Estimates from a network trained on simulations for materials that may not exist.

ML-r²SCAN shifted to the HSE06 gap with spin–orbit coupling run on Ti2Pd2InBi [I-42d, No. 122] finished: RI (long-wavelength limit) = 4.9
ML-r²SCAN with HSE06 band edges run on Be2Ge2SbAs3 [C2, No. 5], antimony-on-arsenic antisite, under the most favorable growth conditions for the defect (remark: further charges may be stable) finished: defect formation energy ΔH_D,q (q = 0, E_F = E_V) = 0.1 eV